{"compound": "Ir(111)–1L SnSe interface", "method": "ML-r2SCAN+rVV10 with HSE06 band edges", "remark": "this method failed a lab check", "Schottky barrier Φn [eV]": 0.77}
{"compound": "RaLaAlO₄", "space_group": "No. 19", "system": "(120) face", "method": "an ML model of the study of adsorption in HSE06+D4 (starting from r2SCAN's structures)", "HSE06-D4 Ead of F [eV]": -0.90}
{"compound": "Zr3Ti3NbFe5Ir2", "space_group": "I4/mmm", "method": "ML-DFT-r2SCAN", "shear modulus [GPa]": 71}
{"compound": "amorphous Si74B14Al6P6 oxide", "method": "ML-r2SCAN with HSE06's shift", "remark": "a learned potential made the glass; this method failed a lab check", "estimated optical gap E_opt from Tauc extrapolation [eV]": 7.85}
{"compound": "Mg₂CdSb₅Te₆As₂", "space_group": "No. 35", "method": "ML-r2SCAN+D4", "shear modulus [GPa]": 14.6}
{"compound": "SiC₂N₄(100) contacted by YMg(110)", "method": "ML-r2SCAN+rVV10 with HSE06 band edges", "remark": "this method failed a lab check", "Schottky barrier Φn [eV]": 2.12}
{"compound": "amorphous Y28Mo27Si23Ti22 oxide", "method": "ML-r2SCAN with HSE06's shift", "remark": "a learned potential made the glass; this method failed a lab check", "estimated optical gap E_opt from Tauc extrapolation [eV]": 4.18}
{"compound": "VCoSi/Si(111) contact", "method": "ML-r2SCAN with HSE06 band edges", "remark": "this method failed a lab check", "Schottky barrier Φn [eV]": 0.52}
{"compound": "AsIrS", "space_group": "No. 198", "system": "As/Ir site exchange, charge: 0", "method": "ML-DFT-r2SCAN", "formation energy of a close antisite pair [eV]": 4.68}
{"compound": "K5Re(CN)6", "space_group": "C2/m", "method": "ML-r2SCAN+rVV10", "estimated E_gap [eV]": 2.82}
{"compound": "HgFeP₄O₁₂", "space_group": "No. 156", "method": "ML-r2SCAN+U", "remark": "without LO-TO splitting", "top zone-centre optical mode [cm-1]": 1309}
{"compound": "Sc₃Ga₂", "space_group": "No. 127", "system": "(100) face", "method": "ML-DFT-r2SCAN", "work function φ [eV]": 3.49}
{"compound": "Na₄Si₃GeP₄", "space_group": "No. 160", "method": "ML-r2SCAN+rVV10", "shear modulus [GPa]": 28.6}
{"compound": "Sr₅P₈", "space_group": "No. 12", "method": "ML-LAK", "estimated E_gap [eV]": 1.75}
{"compound": "ScAlSn", "space_group": "No. 194", "method": "ML-DFT-r2SCAN", "compression modulus [GPa]": 75}
{"compound": "HfNiO₄", "space_group": "No. 12", "system": "(010) face, from the bulk band edges", "method": "ML-DFT-HSE06", "IP [eV]": 7.68}
{"compound": "a-SiO₂-B₂O₃-Na₂O (molar ratio 79.5:13.9:6.6)", "method": "ML-r2SCAN with HSE06's shift", "remark": "a learned potential made the glass; this method failed a lab check", "estimated optical gap E_opt from Tauc extrapolation [eV]": 7.43}
{"compound": "Sr₄SiGeO₈", "space_group": "No. 139", "method": "ML-r2SCAN, quasi-harmonic to first order", "mean linear thermal expansion coefficient at room temperature from r2SCAN [ppm/°C]": 11.1}
{"compound": "Pt₃Ag₂Au", "space_group": "No. 164", "system": "(0001) face", "method": "an ML model of the study of adsorption in HSE06+D4 (starting from r2SCAN's structures)", "OH adsorption energy (HSE06+D4) [eV]": 1.12}
{"compound": "Li₅CaZnAs₃", "space_group": "No. 186", "method": "ML-DFT-r2SCAN", "r2SCAN-calculated ε_inf": 7.92}
{"compound": "NaSr₂BiSe", "space_group": "No. 129", "method": "ML-DFT-r2SCAN", "r2SCAN-calculated ε_inf": 7.46}
{"compound": "Sr₉La₃Sc₃Ti₂Be₂N₁₆", "space_group": "No. 1", "method": "ML-r2SCAN+rVV10", "ΔHf [eV per atom]": -1.42}
{"compound": "Co₁₀SnN", "space_group": "No. 216", "method": "ML-DFT-r2SCAN", "compression modulus [GPa]": 196}
{"compound": "RuSi", "space_group": "No. 198", "system": "T = 300 K", "method": "ML-DFT-r2SCAN", "kL (no isotope scattering) [W/m·K]": 17.3}